Estimated by a model fitted to DFT

formula	functional	remark	result
Bi(0001)/LiYF4(112)	ML-predicted r2SCAN+rVV10	this method failed a lab check: a work of adhesion's change between two substrates	reversible work per unit area to separate the interface into two free surfaces 0.22 J/m2
CsCl-type YbPd(111)/cubic LaPt2(111) stack	ML-predicted r2SCAN+rVV10	-	work per unit area to separate the interface into two free surfaces 2.79 J/m2